Machine-learning estimates, not calculations

1. orthorhombic Ag3Sn(001)/palmierite-type barium orthovanadate (0001) interface: surrogate r2SCAN+rVV10 (remark: this method failed a lab check: work of separation) separation work 0.55 J/m2
2. F-43m SiC(100) on Immm RbO(001): surrogate r2SCAN+rVV10 separation work 0.29 J/m2
3. fcc platinum(100)/cubic zirconium dodecaboride (111) interface: surrogate r2SCAN+rVV10 separation work 5.06 J/m2
4. orthorhombic ZrPtGe(100)/orthorhombic copper antimony disulfide (001) interface: surrogate r2SCAN+rVV10 (remark: this method failed a lab check: work of separation) separation work 3.16 J/m2
5. P-3m1 CaI2(0001) on R-3m KDyS2(10-14): surrogate r2SCAN+rVV10 separation work 0.21 J/m2
6. Fm-3m TaC(100) on P-3m1 Ni2In3(10-10): surrogate r2SCAN+rVV10 separation work 2.15 J/m2
7. cubic hafnium dodecaboride (110)/cubic niobium-tin(110) interface: surrogate r2SCAN+rVV10 separation work 6.09 J/m2
8. I4/mmm In(001) on Pmc21 ScAlN2(010) [wurtzite (10-10)]: surrogate r2SCAN+rVV10 (remark: this method failed a lab check: work of separation) separation work 1.4 J/m2